Estimates, from a fitted model

compound | ML-estimated volume per atom [Å³]
NdCrH3Sb5B8Te: 17.22
CdNi4: 12.56
O2 Pr2 Se3 Zr1: 20.6
K2 N2 Te1 [I4/mmm]: 24.6
TaTe1.95Se0.05Br6: 33.3
Cs3 Nb2 P11: 26.8
F3 I1 [P2_1/c]: 17.30
Ba17B16Zn8Pt4O57: 13.08
Hf6 Ir7 Sn16: 20.2
K0.29Cs0.71Cl: 35.2
Tb2Ni12As7: 13.79
Ca3 Co1 Ir1 O6: 12.10
KCeFeC6N6: 17.52
Gd2 Sn1 Te5: 30.1
H4 Li1 O3 P3 S9: 18.70
B1 Co1 Sn1: 12.85
TbPdGa: 19.58
F11 Hf1 In2 O4 Sb3: 15.32
Sc0.6Al1.4O3: 9.69
NbSe1.94S0.06 [P63/mmc]: 21.6
As1 F10 H2 N1 Se1 [P-1]: 12.97
K3 O8 Tb1 V2: 16.45
Bi5 F21 Tb2: 13.97
As4 Ba2 In2 Sr1: 29.7